Properties predicted by machine learning for materials that may not exist:

Crystal  Space group  System  Theory  Remark  Result
AuO20Sb3Y6Zn2  Amm2, #38  antimony vacancy, under the most favorable growth conditions for the defect  ML-r²SCAN with HSE06 band edges  further charges may be stable  formation energy (EF = Eg/2) 6.3 eV
Ag2Hg6Pd3Rh4Ti  C2/m, #12  -  ML-r2SCAN  -  plasma frequency ωp 3.6 eV
amorphous Au20Ni36P28Pt16 alloy  -  -  ML-r2SCAN  a learned potential made the glass  ρ 11.8 g/cm³
As2MgRh  R3m, #160  -  ML-r²SCAN+rVV10  -  plasma frequency ωp 4.5 eV